Machine-learning estimates, not calculations

Calculations on interstitial C next to interstitial H in β-Ga2O3 (C2/m) with estimated HSE06 yield a binding energy (positive if they attract) (C_i(0) + H_i(+1) + 2 e⁻ → C_i–H_i(-1)) of 0.81 eV.
Calculations on C on O's site next to Li on Y's site in cubic Y2O3 (Ia-3) with ML-HSE06 yield a binding energy (positive if they attract) (C_O(-1) + Li_Y(-2) → C_O–Li_Y(-3)) of -0.41 eV.
Calculations on In on Ga's site next to Sn on Ga's site in wurtzite GaN (P63mc) with ML-estimated HSE06 yield a binding energy (positive if they attract) (between neutral defects) of -0.02 eV.
With ML-HSE06, we obtain for the P_Ti-Zr_Ti associate in anatase titanium(IV) oxide (I4_1/amd) a binding energy (positive if they attract) (P_Ti(-1) + Zr_Ti(0) → P_Ti–Zr_Ti(-1)) of 0.1 eV.
With ML-estimated HSE06, we obtain for the Cu_Ga-Cu_Ga associate in cubic gallium(III) antimonide a binding energy (positive if they attract) (Cu_Ga(0) + Cu_Ga(0) → Cu_Ga–Cu_Ga(0)) of 0.25 eV.
Calculations on the Ba_Zr-Na_Zr associate in monoclinic zirconium(IV) oxide with ML-predicted HSE06 yield a binding energy (positive if they attract) (between neutral defects) of 2.39 eV.
With estimated HSE06, we obtain for the Mo_B-Sb_B associate in h-boron nitride (P6_3/mmc) a binding energy (positive if they attract) (Fermi level at the conduction band's bottom) of 0.75 eV.
With ML-estimated HSE06, we obtain for the Be_In-Na_i associate in cubic indium monophosphide (F-43m) a binding energy (positive if they attract) (between neutral defects) of 1.74 eV.
With ML-HSE06, we obtain for the Cl_N-La_Al associate in w-aluminium nitride a binding energy (positive if they attract) (Cl_N(0) + La_Al(0) → Cl_N–La_Al(0)) of 0.6 eV.
With ML-estimated HSE06, we obtain for the Mg_Zn-V_Te associate in zinc-blende ZnTe a binding energy (positive if they attract) (Mg_Zn(0) + v_Te(0) → Mg_Zn–v_Te(0)) of 0.35 eV.
With ML-predicted HSE06, we obtain for the N_C-Te_C associate in beta-carborundum a binding energy (positive if they attract) (Fermi level at the valence band's top) of -0.75 eV.
Calculations on the Be_Sn-V_O associate in alpha-tin(II) oxide (P4/nmm) with ML-HSE06 yield a binding energy (positive if they attract) (Fermi level at the valence band's top) of 0.47 eV.
Calculations on Ca on In's site next to interstitial F in bixbyite In2O3 (Ia-3) with surrogate HSE06 yield a binding energy (positive if they attract) (Ca_In(-1) + F_i(0) → Ca_In–F_i(-1)) of 0.55 eV.
With surrogate HSE06, we obtain for the C_Hf-Co_i associate in hafnium(IV) oxide (Pca2_1) a binding energy (positive if they attract) (C_Hf(0) + Co_i(+2) → C_Hf–Co_i(+2)) of 1.69 eV.
With ML-HSE06, we obtain for P on Si's site next to interstitial Cu in HfSiO4 (I41/amd) a binding energy (positive if they attract) (P_Si(+1) + Cu_i(+2) → P_Si–Cu_i(+3)) of -0.75 eV.
Calculations on the Ge_Zr-Ti_Zr associate in ordered Hf0.5Zr0.5O2 (Pc) (ordered alloy) with ML-estimated HSE06 yield a binding energy (positive if they attract) (Ge_Zr(-2) + Ti_Zr(-1) → Ge_Zr–Ti_Zr(-3)) of -0.05 eV.
With estimated HSE06, we obtain for B on Al's site next to Fe on Al's site in alpha-Al2O3 (R-3c) a binding energy (positive if they attract) (between neutral defects) of 0.32 eV.
Calculations on the Mg_Ga-Cr_i associate in zinc-blende gallium monoarsenide with ML-estimated HSE06 yield a binding energy (positive if they attract) (Mg_Ga(-1) + Cr_i(0) → Mg_Ga–Cr_i(-1)) of 0.2 eV.
With ML-predicted HSE06, we obtain for the Al_Sn-C_O associate in rutile tin(IV) oxide a binding energy (positive if they attract) (Al_Sn(-1) + C_O(+4) → Al_Sn–C_O(+3)) of 2.7 eV.
With ML-HSE06, we obtain for Te on Si's site next to interstitial Li in diamond cubic Si (Fd-3m) a binding energy (positive if they attract) (Fermi level at mid-gap) of -0.17 eV.
With ML-HSE06, we obtain for F on O's site next to S on O's site in wurtzite BeO (P63mc) a binding energy (positive if they attract) (Fermi level at the conduction band's bottom) of 0.22 eV.
With surrogate HSE06, we obtain for interstitial Cl next to interstitial H in Si2N2O (Cmc21) a binding energy (positive if they attract) (between neutral defects) of 3.91 eV.
With surrogate HSE06, we obtain for the Na_Cd-C_i associate in sphalerite-type cadmium(II) telluride a binding energy (positive if they attract) (Na_Cd(-1) + C_i(+2) → Na_Cd–C_i(+1)) of 1.02 eV.
With ML-predicted HSE06, we obtain for C on Si's site next to Zn on Si's site in α-quartz SiO2 (P3221) a binding energy (positive if they attract) (C_Si(0) + Zn_Si(-2) → C_Si–Zn_Si(-2)) of 0.67 eV.
Calculations on the C_Se-C_i associate in sphalerite zinc monoselenide with estimated HSE06 yield a binding energy (positive if they attract) (C_Se(-1) + C_i(+1) → C_Se–C_i(0)) of 3.56 eV.
With ML-predicted HSE06, we obtain for the Hf_Mg-Co_i associate in rock-salt magnesium monoxide a binding energy (positive if they attract) (Hf_Mg(+2) + Co_i(+2) → Hf_Mg–Co_i(+4)) of -1.68 eV.
Calculations on interstitial Cl next to interstitial Ni in C (Fd-3m) with surrogate HSE06 yield a binding energy (positive if they attract) (Cl_i(+1) + Ni_i(+1) → Cl_i–Ni_i(+2)) of -0.36 eV.
Calculations on a Be interstitial defect complexed with a vanadium interstitial defect in indium gallium zinc oxide (P2/m) (ordered alloy) with ML-estimated HSE06 yield a binding energy (positive if they attract) (Be_i(+2) + vanadium_i(0) → Be_i–vanadium_i(+2)) of 0.39 eV.
With ML-estimated HSE06, we obtain for B on La's site next to Be on La's site in hexagonal La2O3 (P-3m1) a binding energy (positive if they attract) (B_La(0) + Be_La(+1) → B_La–Be_La(+1)) of 0.86 eV.
Calculations on La on W's site next to a vacancy of W in 2H-WSe2 (P63/mmc) with estimated HSE06 yield a binding energy (positive if they attract) (La_W(-1) + v_W(0) → La_W–v_W(-1)) of 1.98 eV.
With ML-estimated HSE06, we obtain for the Ge_Si-Ta_Si associate in beta-trisilicon tetranitride a binding energy (positive if they attract) (Fermi level at mid-gap) of 0 eV.
Calculations on the Ge_Ca-V_F associate in α-calcium difluoride with estimated HSE06 yield a binding energy (positive if they attract) (Ge_Ca(-2) + v_F(+1) → Ge_Ca–v_F(-1)) of 2.15 eV.